Estimates, from a fitted model

For each compound: ML-estimated thermal conductivity κ [W/(cm K)]; ML-estimated melting point [K]; ML-estimated Debye θ [kelvins]
RuFe2Ga2O8: 0.0488, 1504, 512
AgHf2Cl9: 0.0066, 713, 146
AgTa3S3: 0.0250, 1741, 227
Ni4EuP12: 0.067, 1290, 484
KCeNi14P16: 0.113, 1401, 462
ordered Sn0.5Ge0.5P: 0.119, 908, 289
TlBr3: 0.00433, 427, 104
Ga2Cd5Se8: 0.0235, 1318, 194
Cs3AlS3: 0.0056, 1054, 151
Er2Li2Na2Se5: 0.0143, 1363, 240
RuS1.7Se0.3: 0.132, 1798, 508
BiZnC10SCl10: 0.0116, 541, 161
Sr3As2O8: 0.0249, 1853, 388
Rb3VSe4: 0.0073, 992, 141
F11K5Pr2: 0.0160, 1264, 289
K3Y2Cl9: 0.0127, 927, 207